Machine-learning estimates, not calculations

Crystal & Method & Remark & Work of separation [J/m²] \\
\hline
Pm-3n Cr3Si(111) on P-3m1 HfS2(0001) & ML-estimated r²SCAN+rVV10 & this method failed a lab check: work of separation & 1.93 \\
Ru$_5$Si$_3$(010) on YbHg(100) & ML-estimated r²SCAN+rVV10 & - & 2.91 \\
NaF(100) on Xe(111) & ML-estimated r²SCAN+rVV10 & - & 0.15 \\
TiSe(10$\bar{1}$0) on Rb$_2$Se$_3$(010) & ML-estimated r²SCAN+rVV10 & this method failed a lab check: work of separation & 0.56 \\
Nd(0001) on NbAs$_2$(20$\bar{1}$) & ML-estimated r²SCAN+rVV10 & - & 2.93 \\
Hf(0001) on B-terminated W$_2$B(001) & ML-estimated r²SCAN+rVV10 & this method has passed no lab check, and failed one on pairs that react & 4.85 \\
I41/amd YPO4(100) on R3m InSe(0001) & ML-estimated r²SCAN+rVV10 & - & 0.29 \\
VH$_2$(111) on MgH$_2$(100) & ML-estimated r²SCAN+rVV10 & this method failed a lab check: work of separation & 1.43 \\
Ru(10$\bar{1}$1) on TbHg(111) & ML-estimated r²SCAN+rVV10 & - & 3.79 \\
Fm-3m LaMg3(110) on Pnma ScAlO3(001) & ML-estimated r²SCAN+rVV10 & this method failed a lab check: work of separation & 1.83 \\
LaPd$_3$(100) on TaMoN(001) & ML-estimated r²SCAN+rVV10 & - & 2.24 \\
Pm-3m AuZn(100) on P6/mmm AlB2(0001) & ML-estimated r²SCAN+rVV10 & - & 2.52 \\
Hf$_2$S(0001) on Tm(0001) & ML-estimated r²SCAN+rVV10 & - & 3.39 \\
SrSn(001) on BaCu$_2$S$_2$(100) & ML-estimated r²SCAN+rVV10 & this method failed a lab check: work of separation & 1.45 \\
P63/mcm Zr5Al3C(0001) on R-3m PdCoO2(0001) & ML-estimated r²SCAN+rVV10 & - & 5.4 \\
Cmcm CaTi2O4(001) on Fm-3m NiSi2(110) & ML-estimated r²SCAN+rVV10 & - & 1.68 \\
body-centered cubic W(100) on Ba$_4$Ta$_2$O$_9$(10$\bar{1}$0) & ML-estimated r²SCAN+rVV10 & this method failed a lab check: work of separation & 0.89 \\
Ta$_3$AlC$_2$(0001) on GaGeTe(0001) & ML-estimated r²SCAN+rVV10 & this method failed a lab check: work of separation & 1.26 \\
P63/mmc Ta2AlC(0001) on I-4 InPS4(100) & ML-estimated r²SCAN+rVV10 & this method failed a lab check: work of separation & 2.61 \\
NbAs$_2$(001) on SnO$_2$(100) & ML-estimated r²SCAN+rVV10 & this method failed a lab check: work of separation & 2.82 \\
NbRu(110) on tetragonal BaTiO$_3$(100) & ML-estimated r²SCAN+rVV10 & this method failed a lab check: work of separation & 2.57 \\
Pt$_2$B(0001) on BaTe(100) & ML-estimated r²SCAN+rVV10 & this method failed a lab check: work of separation & 1.45 \\
Na(110) on Sc$_2$Si$_2$O$_7$(110) & ML-estimated r²SCAN+rVV10 & this method failed a lab check: a work of adhesion's change between two substrates & 0.53 \\
β-Co(111) on cubic ZrO$_2$(111) & ML-estimated r²SCAN+rVV10 & this method failed a lab check: work of separation & 1.19 \\
I4/m Nb4N5(001) on I41/amd Zr9S2(001) & ML-estimated r²SCAN+rVV10 & - & 3.46 \\
Sr$_3$Ti$_2$O$_7$(001) on InVO$_4$(011) & ML-estimated r²SCAN+rVV10 & - & 0.85 \\
R-3m PdCoO2(01-12) on I4/mmm TaNi2(001) & ML-estimated r²SCAN+rVV10 & - & 2.92 \\
TiO$_2$(100) (P4$_2$/mnm) on Xe(100) & ML-estimated r²SCAN+rVV10 & - & 0.15 \\
Cu(110) on MgAg(100) & ML-estimated r²SCAN+rVV10 & - & 2.47 \\
P6/mmm AlB2(10-11) on I4/mmm KrF2(101) & ML-estimated r²SCAN+rVV10 & this method failed a lab check: work of separation & 4.61 \\
LaPd$_3$(111) on YCu$_5$(10$\bar{1}$0) & ML-estimated r²SCAN+rVV10 & - & 2.61 \\
SnO$_2$(100) on Ar(111) & ML-estimated r²SCAN+rVV10 & - & 0.16 \\